Predictions of a model fitted to DFT for known or invented materials (not calculations)

We ran ML-r2SCAN+U on PaCoNaO4 (Imma) and found that its c-axis hole effective mass is 5.9 m₀.